Surrogate-model predictions

Within ML-predicted r2SCAN, interstitial B diffusion in ZrO2 [P42/nmc] (tetragonal, charge +1) is found to have a kinetic barrier to long-range diffusion of 1.26 eV.

An extra, interstitial Zn atom beside an extra, interstitial Co atom in wurtzite ZnO was studied in ML-estimated HSE06, where its binding energy for all-neutral constituents equals -0.32 eV.

Cr interstitial [0] in GeO2 [P3121] (α-quartz) was studied in ML-HSE06, where its kinetic barrier to long-range diffusion equals 1.11 eV.

The nearest-neighbour configuration of a single Y atom replacing Si and Be at a site normally held by Si in 4H-SiC was studied in estimated HSE06, where its binding energy for E_F pinned at the valence band's top equals 1.43 eV.

The nearest-neighbour pair of substitutional Zn on the Ga site and one La atom in place of a host Ga atom in wurtzite GaN [P63mc] was studied in ML-predicted HSE06, where its binding energy in the neutral charge state equals 0.56 eV.

Within ML-HSE06, a complex of Be at an interstitial site and interstitial Cu at nearest-neighbour separation in α-Al2O3 (remark: shallow levels aren't counted) is found to have a (+3/+1) level measured from the valence band maximum of 5.21 eV.

Within ML-predicted HSE06, Lu on Hf's site next to Se on O's site in baddeleyite-type HfO2 is found to have a pair binding energy (Lu_Hf(-1) + Se_O(+2) → Lu_Hf–Se_O(+1)) of 0.78 eV.

Within surrogate HSE06, B on Si's site next to Hf on Si's site in α-quartz SiO2 [P3221] is found to have a defect-pair binding energy for B_Si(+1) + Hf_Si(0) → B_Si–Hf_Si(+1) of 0.59 eV.

Within ML-predicted HSE06, the Pd interstitial with charge 0 in Ga2O3 (β-phase) is found to have a migration enthalpy of 0.35 eV.

Interstitial Ag diffusion in Cu2O [Pn-3m] (cuprite, charge +2) was studied in ML-estimated r2SCAN, where its kinetic barrier to long-range diffusion equals 0.42 eV.

Within ML-HSE06, a vacancy on the Zr sublattice adjacent to the N interstitial in Hf0.5Zr0.5O2 in hafnia's polar orthorhombic form, with Hf and Zr in alternate (001) planes is found to have an equilibrium binding energy at the host's own trapped hole's level of 2.09 eV.

Within estimated HSE06, the C_La-C_La complex in A-type La2O3 is found to have a binding energy of the complex formed via C_La(-3) + C_La(-1) → C_La–C_La(-4) of 2.57 eV.

Within estimated HSE06, Cu on Ga's site next to Na on Ga's site in cubic GaAs is found to have a complex binding energy for total charge -2 of 0.21 eV.

Within ML-estimated HSE06, a complex of copper in place of one molybdenum atom and a hydrogen atom at an interstitial site in bulk 2H-MoS2 (remark: shallow levels aren't counted) is found to have a transition level above valence band (0/-1) of 0.27 eV.

Si-site Ni with an adjacent Si vacancy in fluorite-type CoSi2 was studied in surrogate r2SCAN, where its rate-limiting migration barrier equals 1.76 eV.

Within ML-predicted HSE06, N at an interstitial site in the first coordination shell of a single La atom replacing Ge in diamond-cubic Ge [Fd-3m] is found to have a E_B (neutral) of 1.22 eV.